# Approximate values from a learned model for real and hypothetical materials (not simulated directly)

Q: What does ML-BEEF-vdW, on RPBE's structures give for the (110) surface of B4As3P (I-42m)?
A: The ΔE_ads of H* (DFT, BEEF-vdW) is -0.2 eV.

Task: estimate the ML-RPBE result for a (11-21)-oriented surface of hexagonal Co2P (dicobalt phosphide) (P-62m, #189).
Answer: RPBE-calculated nitrogen adsorption energy ΔE_N* -0.2 eV

Task: estimate the ML model of the study of adsorption in HSE06 (starting from r2SCAN+rVV10's structures) result for a (112)-oriented surface of tetragonal NiRh2Zn (I-4m2, #119).
Answer: S adsorption energy (HSE06) -2.0 eV

Q: What does ML-RPBE give for the (110) surface of Ru2MgGe (Fm-3m)?
A: The RPBE-calculated hydrogen adsorption energy ΔE_H* is -0.7 eV.

Q: What does ML-RPBE give for a (104)-oriented surface of tetragonal InMo3N5 (P4/mmm, #123)?
A: The adsorption energy of CO calculated with the RPBE functional is -1.1 eV.

Q: What does ML-RPBE give for a (201)-oriented surface of tetragonal Pr2In2Sn (P4/mbm, #127)?
A: The adsorption energy of OH calculated with the RPBE functional is -1.4 eV.

Q: What does an ML model of the study of adsorption in HSE06 (starting from r2SCAN+rVV10's structures) give for a (11-21)-oriented surface of hexagonal Pd2Cu (P-62m, #189)?
A: The E_ads of HCOO (HSE06) is -1.0 eV.

Task: estimate the ML model of the study of adsorption in HSE06+D4 (starting from r2SCAN's structures) result for a (100)-oriented surface of dysprosium orthoaluminate perovskite.
Answer: adsorption energy E_ads of OH calculated using HSE06 with the D4 dispersion correction 0.9 eV

Task: estimate the ML model of the study of adsorption in HSE06 (starting from r2SCAN's structures) result for the (111) surface of PuGe3 (Pm-3m).
Answer: E_ads of CH3 (HSE06) 0.8 eV

Task: estimate the ML model of the study of adsorption in HSE06+D4 (starting from r2SCAN's structures) result for a (001)-oriented surface of monoclinic ordered Hf0.5Ti1.5N (C2/m, #12).
Answer: adsorption energy E_ads of OH calculated using HSE06 with the D4 dispersion correction -3.1 eV

Q: What does ML-RPBE give for a (0001)-oriented surface of hexagonal InMo3Se6 (P-62m, #189)?
A: The adsorption energy of OH calculated with the RPBE functional is 1.0 eV.

Q: What does ML-DFT-r2SCAN give for a (100)-oriented surface of cubic Ta3ZrN3 (I-43m, #217)?
A: The meta-GGA (r2SCAN) adsorption energy for *F is -2.4 eV.

Task: estimate the ML model of the study of adsorption in HSE06 (starting from r2SCAN's structures) result for a (001)-oriented surface of monoclinic Sc2Zr (C2/m, #12).
Answer: H adsorption energy (HSE06) -1.3 eV

Task: estimate the ML-DFT-r2SCAN result for the (10-14) surface of P3Pt4 (R3).
Answer: meta-GGA (r2SCAN) adsorption energy for *S -0.7 eV

Task: estimate the ML-DFT-r2SCAN result for a (112)-oriented surface of tetragonal NaPmW2O8 (I-4, #82).
Answer: meta-GGA (r2SCAN) adsorption energy for *H 0.8 eV

Task: estimate the ML-DFT-r2SCAN result for the (10-1) surface of Hf2MoCr3 (Cm).
Answer: *OH adsorption energy ΔE from r2SCAN -2.5 eV

Q: What does ML-DFT-r2SCAN give for a (100)-oriented surface of monoclinic H4B2O4 (tetrahydroxydiborane) (P21/c, #14)?
A: The meta-GGA (r2SCAN) adsorption energy for *O is 2.8 eV.

Task: estimate the ML model of the study of adsorption in HSE06+D4 (starting from r2SCAN's structures) result for the (111) surface of LaMo2 (Fd-3m).
Answer: hydrogen adsorption energy E_ads at the HSE06-D4 level -0.9 eV

Q: What does an ML model of the study of adsorption in HSE06 (starting from r2SCAN's structures) give for the (001) surface of CaAl2GeO6 (P-1)?
A: The H adsorption energy (HSE06) is 1.7 eV.

Task: estimate the ML model of the study of adsorption in HSE06 (starting from r2SCAN's structures) result for a (010)-oriented surface of orthorhombic In3Ga2BiO9 (Imm2, #44).
Answer: F adsorption energy (HSE06) 1.1 eV

Q: What does ML-DFT-r2SCAN give for a (10-10)-oriented surface of trigonal TlSi6 (P-3m1, #164)?
A: The meta-GGA (r2SCAN) adsorption energy for *H is -0.7 eV.

Q: What does ML-RPBE give for a (001)-oriented surface of tetragonal VPt3 (P4/mmm, #123)?
A: The adsorption energy of OH calculated with the RPBE functional is 0.6 eV.

Task: estimate the ML-RPBE result for a (103)-oriented surface of tetragonal TmAu2P2 (I4/mmm, #139).
Answer: adsorption energy of CO calculated with the RPBE functional -0.5 eV

Q: What does ML-RPBE give for a (001)-oriented surface of tetragonal ScCo4Al3 (P4/mmm, #123)?
A: The adsorption energy of CO calculated with the RPBE functional is -2.2 eV.